| crystal | symmetry | case | theory | remark | result |
|---|---|---|---|---|---|
| crystalline PtCr gate on amorphous hafnium oxide | - | - | ML-r²SCAN | a learned potential made the glass | W_sep (unrelaxed) 2.72 J/m2 |
| Ni2In deposited on germanium(100) | - | - | ML-r2SCAN with HSE06 band edges | this method failed a lab check | electron Schottky barrier 0.57 eV |
| bismuth gallium aluminum oxide Bi2GaAlO6 | No. 14 | (001) facet, from the bulk band edges | ML-HSE | - | ionization potential (IP) 5.63 eV |
| non-crystalline Zn-In-Ga-Si-O (cation ratio Zn:In:Ga:Si = 58:27:7:8) | - | - | ML-r2SCAN with HSE06's shift | a learned potential made the glass; this method failed a lab check | predicted optical gap E_opt from Tauc extrapolation 2.36 eV |
| strontium stannate/strontium zirconate interface, coherently strained to (001)-oriented LaInO3 | - | - | an ML model of a dielectric-dependent hybrid+SOC | this method failed a lab check | valence-band edge of the first layer above that of the second layer -0.07 eV |
| Nb2AgS4 homobilayer | - | - | ML-r2SCAN+rVV10 | this method failed a lab check | work of separation W_sep 0.406 J/m2 |
| LaMn2Gd2 intermetallic | No. 129 | neutral point defect V_Gd, Gd-rich limit | ML-r²SCAN | - | defect formation enthalpy ΔH_f 1.94 eV |
| cadmium vanadium oxide Cd2V3O8 | No. 166 | - | ML-r2SCAN+U | - | bulk elastic modulus 143 GPa |
| C12H17Ta3O2 | No. 2 | - | ML-HSE | - | predicted energy band gap 3.03 eV |
| barium tin oxide Ba6SnO8 | No. 225 | - | ML-r²SCAN | - | ε(0) 21.7 |
| BaScNi4 intermetallic | No. 191 | (0001) facet | ML-r²SCAN | - | WF 1.99 eV |
| Ba2ZnCd7Ir7Au7 | Pmmm | - | ML-r2SCAN+rVV10 | - | bulk elastic modulus 121 GPa |